The following values are all machine-learning estimates of the named functional's results, rather than calculations or measurements. Some random noise has been added.

Within the ML-predicted r2SCAN meta-GGA approximation, the dopant segregation energy (positive if the dopant prefers the semiconductor interior to every interface site) for Mn at an interstitial site at the interface of silicon(111) with an overlayer of aluminum (remark: an idealized interface) takes the value -1.9 eV.
For an interface between zirconium and germanium(111) containing Al substituting for Ge (remark: an idealized interface), the dopant segregation energy at the ML-predicted r2SCAN meta-GGA level of theory is about -0.7 eV.
Within the ML-predicted r2SCAN meta-GGA approximation, the solute segregation energy (energy with the dopant at its preferred interface site less that with it in the semiconductor) for an interface between strontium and SiGe(100) containing the Sn_Si substitutional defect (remark: an idealized interface) takes the value about -0.5 eV.
The short answer is that the ML-predicted r2SCAN meta-GGA minimum segregation energy (interface minus semiconductor interior, at the most favourable site) for the Co interstitial at the junction of tantalum digermanide and germanium(111) (remark: an idealized interface) is -2.50 eV.
Going by ML-predicted r2SCAN meta-GGA, the bulk-to-interface transfer energy (dopant energy at the best interface site minus that in the semiconductor) for an interstitial B atom at the buried interface of LaOs2 (relaxed from COD 1537874)-covered silicon(111) (remark: an idealized interface) should be -4.2 eV.
System: N at an interstitial site at the interface of ZrVSi on silicon(100) (remark: an idealized interface); functional: ML-predicted r2SCAN meta-GGA; energy of segregation (dopant at the optimal interface site minus dopant in the semiconductor): -1.7 eV.
As for Ge on a host lattice site at the junction of MoNi4 and silicon(111) (remark: an idealized interface), the best-site segregation energy with ML-predicted r2SCAN meta-GGA comes out at about -0.1 eV.
In this work, the segregation energy (energy change on moving the dopant from inside the semiconductor to its most stable interface site) for an interface between scandium trialuminide (Cu3Au type) and silicon(110) containing Cl at an interstitial site (remark: an idealized interface) at the ML-predicted r2SCAN meta-GGA level is -3.8 eV.
For the segregation energy (dopant energy at the best interface site minus that inside the semiconductor) of an extra Cu atom between lattice sites at the Mo3Ge/germanium(111) interface (remark: an idealized interface), ML-predicted r2SCAN meta-GGA yields -1.1 eV.
If you need the interface segregation energy for a single N atom replacing Si at an interface site in the Sc5Si3/silicon(111) stack (remark: an idealized interface), ML-predicted r2SCAN meta-GGA gives -3.3 eV.
The ML-predicted r2SCAN meta-GGA result for the segregation energy of H at an interstitial site at the interface that silicon(100) forms with a-La0.8Si0.2O1.6 (remark: an idealized interface; a learned potential made the glass) is -1.3 eV.
